Compound  Space group  Theory  Ideal PCE at 0.5 μm absorber thickness (direct transitions only) [%]
Hg7As6Cl4  P2_1/c  ML-r2SCAN shifted to the HSE06 gap  14.9